Rough figures, taken from calculations and perturbed at random

[approximate DFT-HSE06] monoclinic hafnium dioxide, substitutional Sr on the Hf site complexed with substitutional W on the Hf site: complex binding energy for Sr(Hf)⁻² + W(Hf)⁰ → (Sr(Hf)–W(Hf))⁻² (positive if bound) = 0.25 eV
[approximate DFT-HSE06] monoclinic gallia, gallium–oxygen divacancy (remark: a lower state of v_Ga–v_O(+2) may be missing; v_Ga–v_O can rearrange into a lower defect): (+2/0) CTL below the CBM = 2.73 eV
[approximate DFT-HSE06] alpha-quartz silicon(IV) oxide (P3₂21), substitutional Al on the Si site complexed with substitutional C on the O site (remark: Al_Si–C_O(-1) is lower with its parts further apart; Al_Si–C_O(-3) has rearranged away from the named sites; Al_Si–C_O(-3) may not be converged): (-1/-3) CTL above the VBM = 6.5 eV
[approximate DFT-HSE06] Cu2O (Pn-3m), Cl on O's site next to a vacancy of Cu (remark: the host may rearrange around v_Cu(0)): complex binding energy for neutral defects (positive if bound) = 2.31 eV
[approximate DFT-HSE06] HfZrO4 (Pc), F on O's site next to La on Hf's site, an ordered alloy: complex binding energy for F(O)⁰ + La(Hf)⁻¹ → (F(O)–La(Hf))⁻¹ (positive if bound) = 0.16 eV
[approximate DFT-HSE06] corundum (aluminium oxide), substitutional Zr on the Al site complexed with substitutional Zr on the Al site: complex binding energy for Fermi level at the valence band maximum (positive if bound) = -0.83 eV
[approximate DFT-HSE06] 2H-tungsten(IV) selenide, vacant W site complexed with interstitial H: complex binding energy for Va(W)⁰ + Hᵢ⁺¹ → (Va(W)–Hᵢ)⁺¹ (positive if bound) = 0.22 eV
[approximate DFT-HSE06] elemental silicon-I, interstitial Mn: (+1/0) CTL above the VBM = 1.2 eV
[approximate DFT-HSE06] h-boron nitride (P6₃/mmc), substitutional Al on the B site complexed with substitutional C on the B site: (+1/0) CTL above the VBM = 3.67 eV
[approximate DFT-r2SCAN] carborundum (F-43m), interstitial Ti diffusion, 3C, q=+4: ΔEm for 3D migration = 3.47 eV
[approximate DFT-r2SCAN] indium monophosphide (F-43m), interstitial Ar diffusion, zinc-blende, q=0: ΔEm for 3D migration = 0.4 eV
[approximate DFT-r2SCAN] titanium(IV) oxide (I4₁/amd), interstitial Mn diffusion, anatase, q=+3, unpaired electrons: 4: ΔEm for 3D migration = 0.89 eV
[approximate DFT-HSE06] 2H-MoS2 (P63/mmc), P on S's site next to Ta on Mo's site: complex binding energy for Fermi level at the valence band maximum (positive if bound) = -0.06 eV
[approximate DFT-HSE06] zinc-blende gallium monophosphide (F-43m), substitutional Mg on the Ga site complexed with substitutional Zn on the Ga site: complex binding energy for Mg(Ga)⁻¹ + Zn(Ga)⁻¹ → (Mg(Ga)–Zn(Ga))⁻² (positive if bound) = -0.14 eV
[approximate DFT-HSE06] wurtzite zinc monoxide (P6₃mc), substitutional Al on the Zn site complexed with substitutional Li on the Zn site (remark: a level of Li_Zn(0) may be missing; Li_Zn probably holds its hole too weakly here): complex binding energy for neutral defects (positive if bound) = 3.17 eV
[approximate DFT-HSE06] β-Si3N4 (P63/m), Al on Si's site next to O on N's site (remark: the host may rearrange around Al_Si–O_N(-2); the host may rearrange around O_N(-1)): complex binding energy for Al(Si)⁻¹ + O(N)⁻¹ → (Al(Si)–O(N))⁻² (positive if bound) = -0.42 eV
[approximate DFT-r2SCAN] yttrium(III) fluoride (Pnma), interstitial H diffusion, orthorhombic, q=+1: (0 1 0) in-plane migration barrier = 0.35 eV
[approximate DFT-r2SCAN] titanium disilicide (Fddd), vanadium–vacancy pair moving on the Ti sublattice, C54: migration barrier along [0 1 1] = 4.08 eV
[approximate DFT-HSE06] baddeleyite (zirconium oxide), substitutional N on the O site complexed with a vacant O site (remark: the host may rearrange around N_O–v_O(+7); N_O–v_O(+7) may not be converged): complex binding energy for N(O)⁺⁵ + Va(O)⁺² → (N(O)–Va(O))⁺⁷ (positive if bound) = -1.26 eV
[approximate DFT-r2SCAN] GeO2 (P42/mnm), Ca migration by the interstitial mechanism, rutile, charge +2: migration barrier along [0 0 1] = 0.08 eV
[approximate DFT-HSE06] rhombohedral lanthanum aluminum oxide (R-3c), substitutional Ca on the La site complexed with a vacant O site: (+2/+1) CTL above the VBM = -0.04 eV
[approximate DFT-HSE06] zinc-blende aluminium arsenide (F-43m), substitutional C on the As site complexed with substitutional O on the As site: complex binding energy for C(As)⁻¹ + O(As)⁺¹ → (C(As)–O(As))⁰ (positive if bound) = 0.69 eV
[approximate DFT-HSE06] wurtzite gallium mononitride (P6₃mc), substitutional P on the N site complexed with substitutional P on the N site: (+2/0) CTL above the VBM = 1.17 eV
[approximate DFT-HSE06] hafnium(IV) silicate (I4₁/amd), substitutional B on the Si site: (+1/0) CTL above the VBM = 0.85 eV
[approximate DFT-HSE06] ZB gallium monoarsenide, substitutional Si on the As site complexed with substitutional Sn on the Ga site: complex binding energy for Si(As)⁻¹ + Sn(Ga)⁺¹ → (Si(As)–Sn(Ga))⁰ (positive if bound) = 0.75 eV
[approximate DFT-r2SCAN] nickel monosilicide (Pnma), Mo–vacancy pair moving on the Ni sublattice, orthorhombic: migration barrier along [0 1 0] = 2.23 eV
[approximate DFT-r2SCAN] aluminium nitride (P6₃mc), interstitial Pt diffusion, wurtzite, q=0: (0 0 1) in-plane migration barrier = 0.71 eV
[approximate DFT-HSE06] C (Fd-3m), Be on C's site next to Sn on C's site: (+1/0) CTL above the VBM = 0.1 eV
[approximate DFT-HSE06] tetragonal strontium titanium oxide (I4/mcm), substitutional Mg on the Ti site complexed with a vacant Sr site (remark: sensitive to the host's soft mode; the perfect host can distort, which the reference lacks; Mg_Ti–v_Sr(-4) may not be converged): complex binding energy for Mg(Ti)⁻² + Va(Sr)⁻² → (Mg(Ti)–Va(Sr))⁻⁴ (positive if bound) = -0.26 eV
[approximate DFT-r2SCAN] In2O3 (Ia-3), Br migration by the interstitial mechanism, bixbyite, charge +1: ΔEm for 3D migration = 1.15 eV